Compound, Symmetry, Theory, Result
C15Li13F2NO4, P-1, ML-r²SCAN+rVV10 shifted to the HSE06 gap, Δn (long-wavelength limit) 0.48
MoTa7, #65, ML-r²SCAN, absorptance averaged over the solar spectrum in the opaque limit 33.6 %
Mg2ZnH10C16O11, P21/c, ML-r²SCAN+rVV10, C33 78 GPa
Ir3Bi3Sn2In12Na3, #148, ML-r²SCAN, DOS at the Fermi level (SOC included) 0.323 per eV per atom